According to ML-DFT (r2SCAN), MoHf<sub>3</sub>P<sub>2</sub>N<sub>4</sub> [P1, no. 1] has a ρ<sub>0λ</sub> along the best axis of 61 ×10⁻¹⁶ Ω m².
According to ML-DFT (r2SCAN), HfPd7Ga2 [I4/mmm] has a ρ<sub>0λ</sub> along the best axis of 21 ×10⁻¹⁶ Ω m².
At the ML-DFT (r2SCAN) level, PdAu<sub>5</sub> [I-4m2, no. 119] shows a ρ<sub>0λ</sub> along the best axis of 10 ×10⁻¹⁶ Ω m².
According to ML-DFT (r2SCAN), Au<sub>8</sub>Pd<sub>3</sub>Ga<sub>4</sub>Sc<sub>3</sub> [Cmmm, no. 65] has a ρ<sub>0λ</sub> along the best axis of 12 ×10⁻¹⁶ Ω m².
At the ML-DFT (r2SCAN) level, GaCu<sub>4</sub>Sr<sub>5</sub> [P4/mmm, no. 123] shows a ρ<sub>0λ</sub> along the best axis of 13 ×10⁻¹⁶ Ω m².
According to ML-DFT (r2SCAN), Pt<sub>5</sub>Pd<sub>5</sub>Cr<sub>2</sub> [C2/m, no. 12] has a ρ<sub>0λ</sub> along the best axis of 9 ×10⁻¹⁶ Ω m².
At the ML-DFT (r2SCAN) level, Sc2ZnC [R3m] shows a ρ<sub>0λ</sub> along the best axis of 17 ×10⁻¹⁶ Ω m².
According to ML-DFT (r2SCAN), V5Be [Cmmm] has a ρ<sub>0λ</sub> along the best axis of 6.5 ×10⁻¹⁶ Ω m².